1. ScCu in P4/nmm: ML-r2SCAN reflectivity for light of wavelength 633 nm 49.4 %
2. FeAg₃ in P6₃/mmc: ML-r2SCAN average sound velocity 2.00 km s⁻¹
3. Mg₉InBi₂ in P4/mmm: ML-r2SCAN interband contribution to ε2 at 0.5 eV 56
4. SrAs₂O₆ in P3̄1m: ML-r2SCAN+SOC conduction-band spin-splitting constant α 0.0000 eV Å
5. K4BeP14 in P1, at 300 K: ML-r2SCAN+rVV10 Wigner coherence term as a percentage of total κL 39.4
6. Zn₃CrPd₃O₃ in P3m1: ML-r2SCAN+rVV10 Fermi-level spin polarization magnitude 1.1 %
7. CsGa5AgTe8S in P21/c: ML-r2SCAN AU 1.06
8. Sc₂GeSi₂ in C2/m: ML-r2SCAN Poisson's ratio σ 0.262
9. Hf₂Zn₃FeSiC₂ in Cmm2: ML-r2SCAN reflectivity for light of wavelength 450 nm 48.6 %
10. CuMgGaTe3 in R-3: ML-r2SCAN+rVV10 longitudinal wave velocity 3.47 km s⁻¹
11. NiTeO₄ in I4₁md: ML-r2SCAN+U energetic preference for ferromagnetism over the lowest-lying alternative ordering -12 meV per magnetic atom
12. amorphous Si91Ti9 oxide: ML-r2SCAN with HSE06's shift (remark: a learned potential made the glass; this method failed a lab check) refractive index at 633 nm 1.509
13. Y6MgGe2Se14 in P3: ML-r2SCAN+SOC spin splitting of the conduction band 0.2 meV
14. Mg₂CdSeS₂ in P3m1: ML-r2SCAN+rVV10 and r2SCAN electron polaron coupling constant α 0.74
15. Cs2Cu2ZrTe4 in C222: ML-r2SCAN+rVV10 shifted to the HSE06 gap refractive index at 589 nm 2.96
16. C₂₂H₃₄O₄ in P1̄: ML-r2SCAN+rVV10 theoretical density 1.31 g/cm³